Learned estimates of DFT results for real and hypothetical materials (not calculations)

According to an ML model of a dielectric-dependent hybrid+SOC, a LaGaO3/SrZrO3 heterostructure on SrHfO3(001) (remark: this method failed a lab check) has a valence-band offset (LaGaO3 minus SrZrO3) of 0.57 eV.
According to ML-r2SCAN+rVV10 with HSE06 band edges, Re(0001) bonded to In2O3(11−20) (corundum structure) has a φBn of -0.51 eV.
At the ML-r2SCAN level, La3ONSe2 (C2/m) shows a B0 of 62 GPa.
At the ML-r2SCAN level, Sr in Ag at 600 K shows a ΔG_seg (bulk → GB) of -0.90 eV.
According to ML-r2SCAN with HSE06 band edges, a Cr vacancy (V_Cr) in Dy3CrS6 (#58) (in the growth that favours it most) (remark: further charges may be stable) has a formation energy with the Fermi level at midgap of 2.26 eV.
According to ML-r2SCAN, SiO2 with a crystalline Ti3TaC4 metal gate (remark: a learned potential made the glass) has an ideal work of separation with unrelaxed surfaces of 0.73 J/m^2.
At the ML-r2SCAN+rVV10 with HSE06 band edges level, substitutional C on the O site (C_O) in Bi6WO12 (#148) (in the growth that favours it most) (remark: further charges may be stable) shows a formation energy with the Fermi level at midgap of 4.49 eV.
According to ML-r2SCAN, amorphous Si42Hf36Al22 oxide (remark: a learned potential made the glass) has a low-frequency dielectric constant of 8.7.
According to ML-r2SCAN, Ta4NbVGa4Fe2C4 (#6) has an elastic shear modulus of 107 GPa.
According to ML-r2SCAN, La2ZnSnO6 (P21/c) has an electron band mass of 0.52 mₑ.
According to ML-r2SCAN+rVV10 with HSE06 band edges, monolayer GeS on a Co(0001) electrode (remark: this method failed a lab check) has a φBn of 1.02 eV.
At the ML-HSE06 level, TlZn2AgSeS3 (Cm) shows a predicted Eg of 1.16 eV.
At the ML model of a learned potential level, a-Ge40As22Se21S17 (at.%) shows a specific mass of 4.30 g/cm3.
At the ML-r2SCAN level, SiO2 with a crystalline TiWN2 metal gate (remark: a learned potential made the glass) shows an ideal work of separation with unrelaxed surfaces of 1.07 J/m^2.
According to ML-HSE06, La3Sb2O (#62) has a predicted Eg of 0.00 eV.
At the ML-r2SCAN level, Al and Si on each other's sites in Fe2AlSi (P4/mmm) (charge: 0) shows a close anti-site pair energy of -0.02 eV.